NH4Na2Sr2F7 (Pnma) by ML-r²SCAN + SOC → CB spin splitting 0 meV
Na3Sr3GaP4 (P6_3mc) by ML-r²SCAN + SOC → CB spin splitting 0 meV
RbBe4CdAs5 (P4/mmm) by ML-r²SCAN + SOC → CB spin splitting 0 meV
SnYIO6 (Pnma) by ML-r²SCAN + SOC → CB spin splitting 0 meV
SrCaSiH6 (P-1) by ML-r²SCAN + SOC → CB spin splitting 0 meV
Fr2P3Se9SCl9 (P-1) by ML-r²SCAN + SOC → CB spin splitting 0 meV
CsAgTl2Cl8 (I-4) by ML-r²SCAN + SOC → CB spin splitting 0 meV
ZrSe2Br2 (C2/m) by ML-r²SCAN + SOC → CB spin splitting 0 meV
K2SrCl4 (Pbam) by ML-r²SCAN + SOC → CB spin splitting 0 meV
Cs2UTe2O8 (P-1) by ML-r²SCAN + SOC → CB spin splitting 0 meV
Na6UTl2PbBr14 (Cm) by ML-r²SCAN + SOC → CB spin splitting 13 meV
C8Br10Cd2N4O10S (P-1) by ML-r²SCAN + SOC → CB spin splitting 0 meV
Sr2MgSbAs (Cmc2_1) by ML-r²SCAN + SOC → CB spin splitting 0 meV
ZnAu2F8 (P-1) by ML-r²SCAN + SOC → CB spin splitting 0 meV
Sr2Ta2TeO10 (P4/mnc) by ML-r²SCAN + SOC → CB spin splitting 0 meV
Mg3Al4Se6O23 (P-1) by ML-r²SCAN + SOC → CB spin splitting 0 meV
Rb2RhF5 (P4/mmm) by ML-r²SCAN + SOC → CB spin splitting 0 meV
Na3GaSb5S13 (Pmc2_1) by ML-r²SCAN + SOC → CB spin splitting 0 meV
RaSc2(SO3)4 (P-1) by ML-r²SCAN + SOC → CB spin splitting 0 meV
CaSc2(SeO3)4 (P-1) by ML-r²SCAN + SOC → CB spin splitting 0 meV
C12H13ClOS (P21) by ML-r²SCAN + SOC → CB spin splitting 0 meV
Cs2K2PtC2I2 (C2/m) by ML-r²SCAN + SOC → CB spin splitting 0 meV
Ba2Ag2AsP (P-6m2) by ML-r²SCAN + SOC → CB spin splitting 0 meV
Rb2KRhF6 (Fm-3m) by ML-r²SCAN + SOC → CB spin splitting 0 meV